amorphous Zr79Hf16Al5 oxide / ML-r2SCAN with HSE06's shift (remark: a learned potential made the glass; this method failed a lab check) / estimated Eg (Tauc) 5.13 eV